About these data: all values are estimated by a machine-learned model of the named method and are neither calculated nor measured. Some random noise has been added.

Applied to ML WSe2 with a single lithium adatom sitting right next to one lithium atom adsorbed on the sheet, ML-DFT-HSE06 gives the neutral complex binding energy as 1.0 eV.
Entry for Ti on C's site next to interstitial Ag in C (Fd-3m): ML-DFT-HSE06 binding energy of the complex for neutral pair from neutral constituents (positive if bound) = 2.2 eV.
Question: For the B<sub>i</sub>–Nb<sub>i</sub> pair in zincblende zinc sulphide (F-43m), what is the binding energy of the complex (energy released on pairing) for neutral pair from neutral constituents in ML-DFT-HSE06? Answer: 3.12 eV.
In the ML-DFT-HSE06 description of chromium in an interstitial position adjacent to fluorine in an interstitial position in zinc blende indium phosphide (F-43m, #216), the binding energy (positive if they attract) (between neutral defects) is about 1.1 eV.
Note on substitutional sodium on the W site and one zinc atom in place of a host W atom in adjacent positions in the ML WSe2 lattice (remark: all defects neutral): pairwise binding energy with ML-DFT-HSE06 is 1.5 eV.
If you need the binding energy E_b (neutral defects, > 0 is attractive) for Cl on O's site next to H on O's site in anatase TiO2 (I41/amd), ML-DFT-HSE06 gives 1.6 eV.
For the Cd-P pair (Cd_{Si}–P_{Si}) in beta-Si₃N₄, the association energy (> 0 is attractive) for neutral defects at the ML-DFT-HSE06 level of theory is 4.9 eV.
[ML-DFT-HSE06] The binding energy (drop in energy from two distant neutral defects to one neutral pair) for one cobalt atom in place of a host W atom and manganese on the W sublattice on neighbouring sites in ML WS2 is 1.02 eV.
The E_bind (energy released on pairing) for neutral pair from neutral constituents that ML-DFT-HSE06 assigns to a substitutional Ti impurity neighboring Al in an interstitial position (Ti_C–Al_i) in cubic diamond (carbon) is 3.6 eV.
At the ML-DFT-HSE06 level, the binding energy for neutral pair from neutral constituents (energy cost of separating the pair) for As on O's site next to interstitial Cr in MgO (Fm-3m) is 5.6 eV.
